# Approximate values from a learned model for materials that may not exist (not calculations)

We ran ML-r2SCAN+rVV10 on MgCu2SiTe4 [I-42m] (remark: without LO-TO splitting) and found that its highest zone-center phonon frequency is 357 cm-1.